Estimates, from a fitted model

# ML-estimated Debye temperature θ_D [K]; ML-estimated bulk modulus [GPa]; ML-estimated CTE [10⁻⁶/K]; ML-estimated formation enthalpy [eV/atom]
cesium iron selenide CsFe2Se2 186 29.5 23 -0.72
LaRu1.96Fe0.04 intermetallic 166 133 9 -0.14
Zr2VIn intermetallic (I4/mmm) 270 107 9 -0.27
Sr2CuTe0.14W0.86O6 365 139 11 -2.5
YHfMo 206 89 7.0 -0.07
NbFeIn intermetallic 323 151 11 -0.08
ZrTaTiNb intermetallic 196 123 7.2 -0.03
K3Rb2Fe2OsBr15 124 13.0 31 -1.2
Li6Ni13Ge3B2 373 133 15 -0.35
CuN 313 89 15 0.50
Pd4SeS3 (P-4m2) 259 112 7.6 -0.37
LaAu4Ga2 intermetallic 188 109 15 -0.54
Mg2Ni0.99S0.01 381 67 19 -0.14
barium strontium germanide BaSr3Ge2 203 30.4 17 -0.59
yttrium platinum germanide YPtGe 284 133 12 -1.2
DyMg2In9 intermetallic 185 49.4 21 -0.25